Within ML-r²SCAN, Hf6RuCu2 [P-62m] is found to have a reflectance (550 nm) of 53.2 %.
Within ML-r²SCAN, orthorhombic H2Na3O6Sb [Fdd2, No. 43] is found to have an electron density of states mass of 0.49 m_e.